# Surrogate-model predictions (not calculations)

Q: What does ML-r2SCAN with hybrid band edges give for an InP channel with a Pr₀.₆Al₀.₄O₀.₉₁N₀.₃₉ dielectric (remark: a learned potential made the glass; this method failed a lab check; 4f levels left out)?
A: The electron barrier is 2.0 eV.

Task: estimate the ML-r2SCAN+rVV10 result for a-Ti₀.₈₇Si₀.₁₃O₁.₃₁N₀.₄₆ (remark: a learned potential made the glass).
Answer: formation energy -2.8 eV/atom

Task: estimate the ML-r2SCAN+rVV10 result for hexagonal C(0001) on a cubic BaF₂(111) substrate (remark: this method failed a lab check).
Answer: work of separation 0.3 J/m²

Task: estimate the ML-DFT-HSE06 result for CaO₇PrTaTi (No. 74) (remark: 4f levels left out).
Answer: predicted band gap 4.1 eV

Task: estimate the ML-DFT-r2SCAN result for the (001) surface of CoGaLa (No. 62).
Answer: work function 2.4 eV

Task: estimate the ML-DFT-r2SCAN result for Fe₂S₅SbSc (No. 1).
Answer: shear modulus 24 GPa

Task: estimate the ML-DD-r2SCANH with spin-orbit coupling result for CaMg₃Na₈O₈ (No. 4).
Answer: predicted band gap 6.0 eV

Q: What does ML-DFT-r2SCAN give for amorphous SiO₂/HfO₂ with a mixed-oxide dipole layer (75% Nb, 25% U) (remark: a learned potential made the glass; this method failed a lab check; the HfO2 is largely crystalline)?
A: The threshold shift is -0.26 V.

Q: What does ML-DFT-r2SCAN give for the (100) surface of Pb₂Sr (No. 227)?
A: The work function is 3.2 eV.

Q: What does ML-r2SCAN on a learned potential's paths give for interstitial Ca (Caᵢ) diffusion in CaSr₁₁ (No. 123) (path: the easiest)?
A: The migration barrier is 0.3 eV.

Task: estimate the ML-r2SCAN+rVV10 result for C12H16CuOs4O4 (Cm).
Answer: hole mass 10 m_e

Task: estimate the ML-r2SCAN+U result for LaMnO₆SnZr (No. 1) (remark: without LO-TO splitting).
Answer: highest zone-center phonon frequency 670 cm-1